Pd(111) in contact with Ta2O5(100) by ML-r2SCAN+rVV10 with HSE06 band edges -> electron barrier 1.12 eV
Re(0001) in contact with CuAlO2(01−12) by ML-r2SCAN+rVV10 with HSE06 band edges -> electron barrier 1.82 eV
Na(110) on Sc2O3(110) (bixbyite structure) by ML-r2SCAN+rVV10 with HSE06 band edges -> electron barrier 1.24 eV
Cu(001) in contact with SrMoO4(001) by ML-r2SCAN+rVV10 with HSE06 band edges -> electron barrier 0.80 eV